Output of a DFT surrogate:

Task: estimate the ML-r2SCAN meta-GGA result for tetragonal Sr2Sm3InO8 (space group #139) (remark: without LO-TO splitting).
Answer: top optical phonon 632 cm⁻¹

Q: What does ML-r2SCAN+U give for CrAl2Sb2(PO4)6 (space group R-3) (remark: without LO-TO splitting)?
A: The top optical phonon is 1276 cm⁻¹.

Task: estimate the ML-r2SCAN meta-GGA result for hexagonal La6PdSe4O10 (space group #189) (remark: without LO-TO splitting).
Answer: top optical phonon 620 cm⁻¹

Task: estimate the ML-r2SCANh result for rhombohedral BeHgSe2 (space group #160) (remark: without LO-TO splitting).
Answer: top optical phonon 495 cm⁻¹

Q: What does ML-r2SCAN meta-GGA give for orthorhombic Y5In (space group #65) (remark: without LO-TO splitting)?
A: The top optical phonon is 155 cm⁻¹.

Task: estimate the ML-r2SCAN meta-GGA result for triclinic Cs6LiTl5Sn7 (space group #1) (remark: without LO-TO splitting).
Answer: top optical phonon 249 cm⁻¹

Task: estimate the ML-r2SCAN meta-GGA result for orthorhombic ZnScAlS4 (space group #74) (remark: without LO-TO splitting).
Answer: top optical phonon 417 cm⁻¹

Task: estimate the ML-r2SCAN+U result for BaZr2O5 (space group Cmcm) (remark: without LO-TO splitting).
Answer: top optical phonon 767 cm⁻¹

Task: estimate the ML-r2SCAN meta-GGA result for monoclinic La2Ti3O9 (space group #12) (remark: without LO-TO splitting).
Answer: top optical phonon 831 cm⁻¹

Task: estimate the ML-r2SCAN0 result for monoclinic PrYO2(O2) (space group #8) (remark: without LO-TO splitting).
Answer: top optical phonon 932 cm⁻¹

Q: What does ML-r2SCAN meta-GGA give for triclinic Ta2FeCoBr7Cl7 (space group #2) (remark: without LO-TO splitting)?
A: The top optical phonon is 347 cm⁻¹.

Task: estimate the ML-r2SCAN meta-GGA result for rhombohedral ZnIn2SnO6 (space group #146) (remark: without LO-TO splitting).
Answer: top optical phonon 635 cm⁻¹

Task: estimate the ML-r2SCAN meta-GGA result for tetragonal BaBeMg2F8 (space group #82) (remark: without LO-TO splitting).
Answer: top optical phonon 757 cm⁻¹

Task: estimate the ML-r2SCAN meta-GGA result for AgTe2 (space group Pa-3) (remark: without LO-TO splitting).
Answer: top optical phonon 158 cm⁻¹

Q: What does ML-r2SCAN+U give for Cs2YOF5 (space group Cmcm) (remark: without LO-TO splitting)?
A: The top optical phonon is 1072 cm⁻¹.

Q: What does ML-r2SCAN+rVV10 give for Li2OF3 (space group P-1) (remark: without LO-TO splitting)?
A: The top optical phonon is 1420 cm⁻¹.

Task: estimate the ML-r2SCAN+U result for monoclinic SrCuMn2O5 (space group #11) (remark: without LO-TO splitting).
Answer: top optical phonon 654 cm⁻¹

Task: estimate the ML-r2SCAN+U result for rhombohedral ZnCoF6 (space group #148) (remark: without LO-TO splitting).
Answer: top optical phonon 629 cm⁻¹

Task: estimate the ML-r2SCAN+U result for Be2FeSb2O8 (space group I4/mmm) (remark: without LO-TO splitting).
Answer: top optical phonon 882 cm⁻¹

Task: estimate the ML-r2SCAN+rVV10 result for orthorhombic Ga4Te3 (space group #58) (remark: without LO-TO splitting).
Answer: top optical phonon 245 cm⁻¹

Q: What does ML-r2SCAN+U give for Sr2ZrLuO6 (space group I4/mmm) (remark: without LO-TO splitting)?
A: The top optical phonon is 743 cm⁻¹.

Q: What does ML-r2SCAN meta-GGA give for Zn3DyRhO6 (space group P-6c2) (remark: without LO-TO splitting)?
A: The top optical phonon is 645 cm⁻¹.

Q: What does ML-r2SCAN+U give for cubic BaMg4Mn6O15 (space group #229) (remark: without LO-TO splitting)?
A: The top optical phonon is 647 cm⁻¹.

Q: What does ML-r2SCAN+rVV10 give for CoAsTe (space group P213) (remark: without LO-TO splitting)?
A: The top optical phonon is 278 cm⁻¹.